Estimated by a model fitted to DFT

P4/mbm Ta<sub>3</sub>B<sub>2</sub>(110)/P-3m1 SnSe<sub>2</sub>(0001)
functional: ML-r²SCAN+rVV10
remark: this method failed a lab check: work of separation
work of separation (WoS): 3.39 J/m²

P4/nmm InBi(102)/Fm-3m Rb<sub>2</sub>Se(111)
functional: ML-r²SCAN+rVV10
remark: this method failed a lab check: work of separation
work of separation (WoS): 0.44 J/m²

Pmn2<sub>1</sub> Cu<sub>2</sub>CdSiSe<sub>4</sub>(010)/P2<sub>1</sub>3 RuSi(100)
functional: ML-r²SCAN+rVV10
work of separation (WoS): 1.25 J/m²

P6<sub>3</sub>/mmc PtSn(10-10)/F-43m ScAuSn(110)
functional: ML-r²SCAN+rVV10
remark: this method failed a lab check: work of separation
work of separation (WoS): 1.87 J/m²